Surrogate-model predictions for materials that may not exist.

ML-HSE06 + spin-orbit coupling predicts that the In0.1875Al0.6875Ga0.125As/Ge heterojunction, (110) orientation, at the in-plane lattice constant of In0.4375Al0.5625As (remark: this method failed a lab check) has a VBO (In0.1875Al0.6875Ga0.125As − Ge) of -0.99 eV.

ML-HSE06 + spin-orbit coupling gives the Ga0.5625In0.4375P/Hg0.0625Mg0.9375S0.8125Te0.1875 heterojunction, (110) orientation, at the in-plane lattice constant of Al0.1875Ga0.8125P (remark: this method failed a lab check) a VBO (In0.4375Ga0.5625P − Hg0.0625Mg0.9375S0.8125Te0.1875) of 0.80 eV.

ML-HSE06 + spin-orbit coupling predicts that ZnS0.1875Se0.8125/Zn0.9375Mg0.0625S on InP(001) (remark: this method failed a lab check) has a VBO (ZnS0.1875Se0.8125 − Zn0.9375Mg0.0625S) of 0.34 eV.

ML-HSE06 + spin-orbit coupling predicts that the Ga0.1875Al0.8125As/Ge heterojunction, (001) orientation, at the in-plane lattice constant of Si0.84375Ge0.15625 (remark: this method failed a lab check) has a VBO (Al0.8125Ga0.1875As − Ge) of -1.11 eV.

ML-HSE06 + spin-orbit coupling gives the In0.125Al0.1875Ga0.6875N/Ga0.875Al0.125N heterojunction, (0001) orientation, at the in-plane lattice constant of ZnO (remark: this method failed a lab check) a VBO (In0.125Al0.1875Ga0.6875N − Al0.125Ga0.875N) of 0.02 eV.

ML-HSE06 + spin-orbit coupling gives the AlP0.0625As0.9375/In0.625Ga0.375As0.125P0.875 heterojunction, (001) orientation, at the in-plane lattice constant of InP (remark: this method failed a lab check) a VBO (AlAs0.9375P0.0625 − In0.625Ga0.375As0.125P0.875) of -0.13 eV.

ML-HSE06 + spin-orbit coupling predicts that the Ga0.5625Al0.4375As/In0.25Al0.6875Ga0.0625As0.875P0.125 heterojunction, (110) orientation, at the in-plane lattice constant of Ge (remark: this method failed a lab check) has a VBO (Al0.4375Ga0.5625As − In0.25Al0.6875Ga0.0625As0.875P0.125) of 0.09 eV.

ML-HSE06 + spin-orbit coupling gives the GaSb0.3125As0.6875/In0.0625Al0.8125Ga0.125As heterojunction, (001) orientation, at the in-plane lattice constant of GaAs (remark: this method failed a lab check) a VBO (GaAs0.6875Sb0.3125 − In0.0625Al0.8125Ga0.125As) of 0.93 eV.

ML-HSE06 + spin-orbit coupling gives the Ga0.125In0.875As/In0.25Al0.75As0.5625Sb0.4375 heterojunction, (001) orientation, at the in-plane lattice constant of GaSb (remark: this method failed a lab check) a VBO (In0.875Ga0.125As − In0.25Al0.75As0.5625Sb0.4375) of -0.03 eV.

ML-HSE06 + spin-orbit coupling predicts that Zn0.6875Mg0.3125Se0.0625Te0.9375/InAs0.6875P0.3125 on InP(001) (remark: this method failed a lab check) has a VBO (Zn0.6875Mg0.3125Se0.0625Te0.9375 − InAs0.6875P0.3125) of -0.07 eV.

ML-HSE06 + spin-orbit coupling predicts that AlAs0.5P0.5/GaAs on In0.498Ga0.502As(001) (remark: this method failed a lab check) has a VBO (AlAs0.5P0.5 − GaAs) of -0.67 eV.

ML-HSE06 + spin-orbit coupling gives the GaSb0.875P0.125/ZnTe0.625Se0.375 heterojunction, (001) orientation, at the in-plane lattice constant of GaSb (remark: this method failed a lab check) a VBO (GaP0.125Sb0.875 − ZnSe0.375Te0.625) of 0.78 eV.

ML-HSE06 + spin-orbit coupling gives the Hg0.375Zn0.5Cd0.125Te/CdTe0.9375S0.0625 heterojunction, (001) orientation, at the in-plane lattice constant of MgS0.0625Te0.9375 (remark: this method failed a lab check) a VBO (Hg0.375Zn0.5Cd0.125Te − CdS0.0625Te0.9375) of 0.22 eV.

ML-HSE06 + spin-orbit coupling predicts that the MgTe0.0625Se0.9375/Ga0.0625In0.9375As heterojunction, (001) orientation, at the in-plane lattice constant of Ge (remark: this method failed a lab check) has a VBO (MgSe0.9375Te0.0625 − In0.9375Ga0.0625As) of -1.61 eV.

ML-HSE06 + spin-orbit coupling predicts that the InAs/Hg0.625Cd0.375S0.25Se0.75 heterojunction, (110) orientation, at the in-plane lattice constant of InP (remark: this method failed a lab check) has a VBO (InAs − Hg0.625Cd0.375S0.25Se0.75) of 0.44 eV.

ML-HSE06 + spin-orbit coupling gives In0.25Al0.75As0.3125P0.6875/MgS0.875Se0.125 on GaAs(110) (remark: this method failed a lab check) a VBO (In0.25Al0.75As0.3125P0.6875 − MgS0.875Se0.125) of 1.93 eV.

ML-HSE06 + spin-orbit coupling predicts that the In0.875Al0.125As0.625P0.375/Al0.375In0.625As heterojunction, (001) orientation, at the in-plane lattice constant of In0.3125Ga0.6875As0.9375P0.0625 (remark: this method failed a lab check) has a VBO (In0.875Al0.125As0.625P0.375 − In0.625Al0.375As) of 0.00 eV.

ML-HSE06 + spin-orbit coupling predicts that Zn0.875Cd0.125Te/GaAs0.625Sb0.375 on Al0.6875Ga0.3125As(001) (remark: this method failed a lab check) has a VBO (Zn0.875Cd0.125Te − GaAs0.625Sb0.375) of -0.17 eV.

ML-HSE06 + spin-orbit coupling gives the Ga0.8125Al0.1875N/In0.25Al0.625Ga0.125N heterojunction, (0001) orientation, at the in-plane lattice constant of GaN (remark: this method failed a lab check) a VBO (Al0.1875Ga0.8125N − In0.25Al0.625Ga0.125N) of -0.02 eV.

ML-HSE06 + spin-orbit coupling predicts that the GaP0.6875As0.3125/GaP heterojunction, (001) orientation, at the in-plane lattice constant of Al0.5Ga0.5P (remark: this method failed a lab check) has a VBO (GaAs0.3125P0.6875 − GaP) of 0.25 eV.

ML-HSE06 + spin-orbit coupling predicts that In0.3125Al0.6875N/In0.0625Al0.9375N on ZnO(10−10) (remark: this method failed a lab check) has a VBO (In0.3125Al0.6875N − In0.0625Al0.9375N) of 0.32 eV.

ML-HSE06 + spin-orbit coupling predicts that the GaP0.125As0.875/Ga0.625Al0.375As heterojunction, (001) orientation, at the in-plane lattice constant of InAs (remark: this method failed a lab check) has a VBO (GaAs0.875P0.125 − Al0.375Ga0.625As) of 0.18 eV.

ML-HSE06 + spin-orbit coupling gives GaAs0.625P0.375/In0.1875Al0.375Ga0.4375As0.75Sb0.25 on GaAs(001) (remark: this method failed a lab check) a VBO (GaAs0.625P0.375 − In0.1875Al0.375Ga0.4375As0.75Sb0.25) of -0.39 eV.

ML-HSE06 + spin-orbit coupling gives the In0.5Al0.0625Ga0.4375As/Ga0.6875In0.3125As heterojunction, (001) orientation, at the in-plane lattice constant of InP (remark: this method failed a lab check) a VBO (In0.5Al0.0625Ga0.4375As − In0.3125Ga0.6875As) of -0.10 eV.

ML-HSE06 + spin-orbit coupling predicts that the Ga0.75In0.25Sb/AlSb heterojunction, (110) orientation, at the in-plane lattice constant of In0.25Al0.75Sb (remark: this method failed a lab check) has a VBO (In0.25Ga0.75Sb − AlSb) of 0.45 eV.

ML-HSE06 + spin-orbit coupling predicts that the Ga0.1875Al0.8125Sb/Hg0.3125Zn0.5625Cd0.125S0.125Se0.875 heterojunction, (001) orientation, at the in-plane lattice constant of GaSb (remark: this method failed a lab check) has a VBO (Al0.8125Ga0.1875Sb − Hg0.3125Zn0.5625Cd0.125S0.125Se0.875) of 0.76 eV.

ML-HSE06 + spin-orbit coupling gives the In0.375Al0.1875Ga0.4375As/Al0.0625Ga0.9375As0.375P0.625 heterojunction, (001) orientation, at the in-plane lattice constant of GaP (remark: this method failed a lab check) a VBO (In0.375Al0.1875Ga0.4375As − Al0.0625Ga0.9375As0.375P0.625) of 0.49 eV.

ML-HSE06 + spin-orbit coupling predicts that In0.125Al0.4375Ga0.4375P/Hg0.3125Mg0.6875S on ZnSe(001) (remark: this method failed a lab check) has a VBO (In0.125Al0.4375Ga0.4375P − Hg0.3125Mg0.6875S) of 1.08 eV.

ML-HSE06 + spin-orbit coupling predicts that Si0.6875Ge0.21875Sn0.09375/Si0.5Ge0.5 on Ge(001) (remark: this method failed a lab check) has a VBO (Si0.6875Ge0.21875Sn0.09375 − Si0.5Ge0.5) of -0.06 eV.

ML-HSE06 + spin-orbit coupling gives Al0.4375Ga0.5625As0.75P0.25/Al0.5625Ga0.4375As0.3125P0.6875 on In0.875Ga0.125P(001) (remark: this method failed a lab check) a VBO (Al0.4375Ga0.5625As0.75P0.25 − Al0.5625Ga0.4375As0.3125P0.6875) of 0.17 eV.

ML-HSE06 + spin-orbit coupling predicts that Al0.6875Ga0.3125Sb/InAs on InAs(110) (remark: this method failed a lab check) has a VBO (Al0.6875Ga0.3125Sb − InAs) of 0.39 eV.

ML-HSE06 + spin-orbit coupling predicts that the Al0.1875Ga0.8125As0.375P0.625/Al0.5In0.5As heterojunction, (001) orientation, at the in-plane lattice constant of In0.6875Ga0.3125P (remark: this method failed a lab check) has a VBO (Al0.1875Ga0.8125As0.375P0.625 − In0.5Al0.5As) of 0.00 eV.